Rough figures, taken from calculations and perturbed at random

approximate hybrid DFT (HSE06) run on alpha-quartz SiO2 (P3221), Ge–vacancy defect pair (Ge_{Si}–V_{O}) (remark: the host may rearrange around Ge_Si–v_O(-2)) finished: trap level Et − Ev (-/2-) = 7.09 eV
approximate hybrid DFT (HSE06) run on corundum (Al2O3), F–La defect pair (F_{O}–La_{Al}) (remark: the host may rearrange around F_O–La_Al(+3)) finished: binding energy ((F_{O}-La_{Al})^{3+} formed from F_{O}^{+} + La_{Al}^{2+}, > 0 is attractive) = 0 eV
approximate hybrid DFT (HSE06) run on MgO, Na–Sc defect pair (Na_{Mg}–Sc_{Mg}) finished: binding energy (Fermi energy at mid-gap, > 0 is attractive) = 0.8 eV
approximate hybrid DFT (HSE06) run on GaP, S–vacancy defect pair (S_{P}–V_{Ga}) (remark: v_Ga can rearrange into a lower defect) finished: binding energy (neutral pair from neutral constituents, > 0 is attractive) = 3 eV
approximate hybrid DFT (HSE06) run on zircon (ZrSiO4), oxygen–silicon divacancy (V_{O}–V_{Si}) (remark: v_O–v_Si can rearrange into a lower defect; v_Si can rearrange into a lower defect) finished: binding energy ((V_{O}-V_{Si})^{3-} formed from V_{O}^{+} + V_{Si}^{4-}, > 0 is attractive) = 4.13 eV
approximate hybrid DFT (HSE06) run on h-BN (P63/mmc), B–H defect pair (B_{N}–H_{i}) finished: binding energy (neutral pair from neutral constituents, > 0 is attractive) = 3.13 eV
approximate hybrid DFT (HSE06) run on 4H-SiC, C–H defect pair (C_{i}–H_{i}) finished: trap level Et − Ev (+/0) = 1.78 eV
approximate hybrid DFT (HSE06) run on GaN, Sn–vacancy defect pair (Sn_{Ga}–V_{Ga}) finished: binding energy (neutral pair from neutral constituents, > 0 is attractive) = 2.3 eV